Estimates, from a fitted model

compound | ML-estimated Debye θ [K]
LaSi$_2$Ag (P4/nmm, tetragonal) | 369
Eu$_3$Y$_5$S$_{12}$ | 289
Al$_2$Co | 578
Pb0.49Sn0.51Se0.8S0.2 | 182
CaSr$_2$Pd$_9$Ru$_4$O$_{20}$ | 406
Ca$_5$Ga$_4$P$_5$ | 359
Cu0.99Au0.01 | 339
IrSb$_3$Pt$_{0.0037}$Cu$_{0.0003}$ | 271
RbSn$_2$ (Fd-3m, cubic) | 157
BaNaIO (Pnma, orthorhombic) | 181
HfNbScVZr | 217
Te2MoO8 | 317
La(RhSi)$_2$ | 362
Ba$_3$MgIrS$_6$ | 243
MnCoSiPd | 363
DyScTa | 216
Cl(NiSn)$_6$ | 294
CsHgSbS3 | 136
Ba$_{1.86}$Lu$_{2.14}$As$_3$ | 215
BaIr$_2$As$_2$ | 239
Na$_3$Eu$_3$GaAs$_4$ | 224
Na$_6$Mg$_2$Zn$_3$Se$_8$ | 239
Ba$_{0.42}$Ni$_4$Sb$_{11.05}$Sn$_{0.95}$ | 256
Eu$_2$CrO$_6$ | 358
Ce11Pd4Al9 | 223
BaNi$_2$ | 177
Gd$_7$Pt$_3$ | 173
Nb$_{2.85}$Ti$_{0.15}$Sn$_{0.9}$ | 247
ZnSiSb$_2$ | 280
CoCl$_3$ | 228
Ga$_2$LuO$_6$Te | 370
Nb$_{20.4}$Os$_{5.7}$Ge$_{3.7}$Si$_{0.2}$ | 381